Sc₆Ni₅Ag (No. 71), (112) slab | ML-r²SCAN | work function 3.49 eV
PdInTe₄ (No. 12), (001) slab | ML-r²SCAN | work function 5.04 eV
Ni₂InSe₃ (No. 164), (011̄1) slab | ML-PBEsol | work function 4.87 eV
Mo2Fe2GeSi (Pmc21), (102) surface | ML-r²SCAN | work function 4.46 eV